Estimates, from a fitted model

ML-estimated band gap [electronvolts]
InSb0.98Bi0.02 (space group F-43m, No. 216): 0.16
BaNi0.8Cu0.2O3: 1.00
Na2Zn5P4: 1.62
Cs0.05Rb0.95CeZnSe3: 2.33
Cl5La0.1O6Si2Y2.9: 6.46
KFe(WO4)2: 2.50
Ho6Ti2O5Se8: 0.26
Sr2V4(TeO6)3 (space group C2/c, No. 15): 2.57